Machine-learning estimates, not calculations

When Fm-3m Cu (111)/Pnma GdAlO3 (110) is calculated with ML-estimated r2SCAN+rVV10 (remark: this method failed a lab check: work of separation), the ideal work of separation is 1 J/m2.

When I4/mcm Zr2Si (001)/Im-3m V (100) is calculated with ML-estimated r2SCAN+rVV10, the ideal work of separation is 4.6 J/m2.

When Pnma Sr2Ge (100)/R-3c ScBO3 (10-11) is calculated with ML-estimated r2SCAN+rVV10, the ideal work of separation is 1 J/m2.

We ran ML-estimated r2SCAN+rVV10 on the Al (111)/rock salt-type KBr (110) interface (remark: this method failed a lab check: a work of adhesion's change between two substrates) and found that its ideal work of separation is 0.3 J/m2.

We ran ML-estimated r2SCAN+rVV10 on P63/mmc WSe2(0001) on P63/mmc K3As(10-11) and found that its ideal work of separation is 0.4 J/m2.

We ran ML-estimated r2SCAN+rVV10 on P-6m2 MoP (10-10)/Pm-3m HoHg (111) and found that its ideal work of separation is 2.7 J/m2.

When Pna21 BiInO3(010) on Pnma LaLuO3(001) is calculated with ML-estimated r2SCAN+rVV10, the ideal work of separation is 2.6 J/m2.

We ran ML-estimated r2SCAN+rVV10 on P21/m MoTe2(001) on P63/mmc Cd(10-10) and found that its ideal work of separation is 0.5 J/m2.

We ran ML-estimated r2SCAN+rVV10 on Ca(111) on Li2O(110) (antifluorite structure) (remark: this method failed a lab check: a work of adhesion's change between two substrates) and found that its ideal work of separation is 0.9 J/m2.

We ran ML-estimated r2SCAN+rVV10 on Cmcm Hf3AlN(001) on F-43m SiC(100) (remark: this method failed a lab check: work of separation) and found that its ideal work of separation is 5 J/m2.

When P4/mmm Ba2Nb5O9 (001)/Pnnm FeSe2 (101) is calculated with ML-estimated r2SCAN+rVV10 (remark: this method failed a lab check: work of separation), the ideal work of separation is 1.2 J/m2.

When I4/mcm Ta2Si(101) on I4/mmm Pt2Si(101) is calculated with ML-estimated r2SCAN+rVV10, the ideal work of separation is 3.6 J/m2.

When P21/m ZrTe3 (001)/P6/mmm ThIr5 (11-21) is calculated with ML-estimated r2SCAN+rVV10, the ideal work of separation is 2.2 J/m2.

When P4/nmm CuMnAs(100) on P63/mmc Hf(10-11) is calculated with ML-estimated r2SCAN+rVV10, the ideal work of separation is 3.4 J/m2.

When Fm-3m Rh2P(110) on Fm-3m Mg2Ge(111) is calculated with ML-estimated r2SCAN+rVV10 (remark: this method failed a lab check: work of separation), the ideal work of separation is 2 J/m2.

When Pnma PdGe (101)/Pmc21 InGaN2 (110) [wurtzite (10-10)] is calculated with ML-estimated r2SCAN+rVV10 (remark: this method failed a lab check: work of separation), the ideal work of separation is 1.9 J/m2.